{"formula": "NaCuAu2Ti2O6", "sg": "C2/m, No. 12", "xc": "ML-HSE06", "estimated bandgap energy [eV]": 1.97}
{"formula": "Hf15Mg3Sn9RhN6", "sg": "Cmc2_1, No. 36", "xc": "ML-HSE06", "estimated bandgap energy [eV]": 0.00}
{"formula": "Ag6AlCu", "sg": "P4/mmm", "xc": "ML-HSE06", "estimated bandgap energy [eV]": 0.00}
{"formula": "NaLiCa2Lu2Si2O8F4", "sg": "I41/acd", "xc": "ML-HSE06", "estimated bandgap energy [eV]": 6.57}
{"formula": "TiBe15Cr5GaS24", "sg": "I-43m, No. 217", "xc": "ML-HSE06", "estimated bandgap energy [eV]": 0.98}
{"formula": "ordered Ni2Sn0.5Ge0.5O4", "sg": "R3m, No. 160", "xc": "ML-HSE06", "estimated bandgap energy [eV]": 2.61}
{"formula": "SiGe14CO32", "sg": "P3m1", "xc": "ML-HSE06", "estimated bandgap energy [eV]": 4.16}
{"formula": "ordered Mg0.25Zn0.75Te", "sg": "Pm, No. 6", "xc": "ML-HSE06", "estimated bandgap energy [eV]": 2.44}
{"formula": "Sr3TiVO7", "sg": "I4mm, No. 107", "xc": "ML-HSE06", "estimated bandgap energy [eV]": 2.18}
{"formula": "LiIn2Ga2TcF6", "sg": "P-1", "xc": "ML-HSE06", "estimated bandgap energy [eV]": 1.14}
{"formula": "LaCrF6", "sg": "Pmm2, No. 25", "xc": "ML-HSE06", "estimated bandgap energy [eV]": 5.71}
{"formula": "WO(SO4)2", "sg": "P2_1/c, No. 14", "xc": "ML-HSE06", "estimated bandgap energy [eV]": 4.87}
{"formula": "SrZr8BIrN7", "sg": "P2/m", "xc": "ML-HSE06", "estimated bandgap energy [eV]": 0.00}
{"formula": "BaCd2O3", "sg": "Immm, No. 71", "xc": "ML-evGW0", "estimated bandgap energy [eV]": 2.10}
{"formula": "ZnGa2HfS6", "sg": "C2/m", "xc": "ML-HSE06", "estimated bandgap energy [eV]": 2.18}
{"formula": "K3U3MnO12", "sg": "I2_12_12_1, No. 24", "xc": "ML-HSE06", "estimated bandgap energy [eV]": 2.66}
{"formula": "LuMoO4Cl", "sg": "P-1, No. 2", "xc": "ML-HSE06", "estimated bandgap energy [eV]": 3.94}
{"formula": "Ca2CuTeO6", "sg": "P21/c", "xc": "ML-HSE06", "estimated bandgap energy [eV]": 3.53}
{"formula": "K2CoMg2", "sg": "C2/m, No. 12", "xc": "ML-HSE06 with spin-orbit coupling", "estimated bandgap energy [eV]": 0.11}
{"formula": "ordered CuTe0.5Se0.5C", "sg": "Cmc2_1, No. 36", "xc": "ML-HSE06", "estimated bandgap energy [eV]": 0.44}
{"formula": "Ca7CuSn8Te16", "sg": "Cm", "xc": "ML-GW (G₀W₀@r2SCAN)", "estimated bandgap energy [eV]": 0.49}
{"formula": "(TeF6)7(SeF6)", "sg": "Im-3m", "xc": "ML-HSE06", "estimated bandgap energy [eV]": 5.94}
{"formula": "In2Ga5As7", "sg": "I-4, No. 82", "xc": "ML-HSE06", "estimated bandgap energy [eV]": 0.99}
{"formula": "BaAg2BS4", "sg": "I-42m, No. 121", "xc": "ML-HSE06", "estimated bandgap energy [eV]": 0.00}
{"formula": "K2Li2ThTe4", "sg": "C2/m", "xc": "ML-HSE06", "estimated bandgap energy [eV]": 2.05}
{"formula": "VGa3P4", "sg": "P-43m, No. 215", "xc": "ML-HSE06", "estimated bandgap energy [eV]": 1.27}
{"formula": "AgPtScO4", "sg": "C2/m, No. 12", "xc": "ML-HSE06", "estimated bandgap energy [eV]": 2.51}
{"formula": "Ag2MnGeTe3Se", "sg": "Cm, No. 8", "xc": "ML-HSE06+D3", "estimated bandgap energy [eV]": 0.88}
{"formula": "La5O4(TeO3)2Cl3", "sg": "C2/m, No. 12", "xc": "ML-HSE06", "estimated bandgap energy [eV]": 4.87}
{"formula": "Ni2PdB", "sg": "Cmcm", "xc": "ML-HSE06", "estimated bandgap energy [eV]": 0.00}
{"formula": "ordered K0.5Na0.5Tl2Br3", "sg": "Fdd2, No. 43", "xc": "ML-HSEsol", "estimated bandgap energy [eV]": 3.37}
{"formula": "Mg2AlAsN4", "sg": "Pmn2_1, No. 31", "xc": "ML-DD-r2SCANH with spin-orbit coupling", "estimated bandgap energy [eV]": 4.93}